Neural-network predictions for possibly hypothetical materials (not calculations).

Task: estimate the ML-r2SCAN+rVV10 result for AcO4 (space group C2/c).
Answer: electron effective mass for density of states calculations 6.4 mₑ

Q: What does ML-r2SCAN+rVV10 give for C9H12LiNS3 (space group P-1)?
A: The electron effective mass for density of states calculations is 5.6 mₑ.

Task: estimate the ML-r2SCAN result for Li4MgHfO6 (space group C2).
Answer: electron effective mass for density of states calculations 5.0 mₑ

Task: estimate the ML-r2SCAN+rVV10 result for KTlSe (space group Pnma).
Answer: electron effective mass for density of states calculations 1.03 mₑ

Task: estimate the ML-r2SCAN result for Cs2NaScF6 (space group Fm-3m).
Answer: electron effective mass for density of states calculations 25.6 mₑ

Task: estimate the ML-r2SCAN+rVV10 result for Rb3Ac2BiS6 (space group C2/m).
Answer: electron effective mass for density of states calculations 1.99 mₑ

Task: estimate the ML-r2SCAN+rVV10 result for Ba8Ag4I3ClO8 (space group R-3m).
Answer: electron effective mass for density of states calculations 0.65 mₑ

Q: What does ML-r2SCAN+rVV10 give for Cs2NaCd12P9 (space group P21/c)?
A: The electron effective mass for density of states calculations is 0.137 mₑ.

Q: What does ML-r2SCAN+rVV10 give for BaSn7SeO14 (space group C2/c)?
A: The electron effective mass for density of states calculations is 0.35 mₑ.

Task: estimate the ML-r2SCAN+rVV10 result for Rb2UO2F4 (space group C2/m).
Answer: electron effective mass for density of states calculations 39 mₑ

Task: estimate the ML-r2SCAN result for Sr2PdH4 (space group Pnma).
Answer: electron effective mass for density of states calculations 1.90 mₑ

Task: estimate the ML-r2SCAN+rVV10 result for C10F6Al2O4S (space group P-1).
Answer: electron effective mass for density of states calculations 6.9 mₑ

Task: estimate the ML-r2SCAN+rVV10 result for C10H9NO5S (space group P-1).
Answer: electron effective mass for density of states calculations 7.8 mₑ

Q: What does ML-r2SCAN+U give for Ca2CdF6 (space group P21/c)?
A: The electron effective mass for density of states calculations is 0.64 mₑ.

Task: estimate the ML-r2SCAN+rVV10 result for Hg2CrO4 (space group C2/c).
Answer: electron effective mass for density of states calculations 3.3 mₑ

Q: What does ML-r2SCAN+U give for Co2CrTi3(SO4)6 (space group R3)?
A: The electron effective mass for density of states calculations is 13.2 mₑ.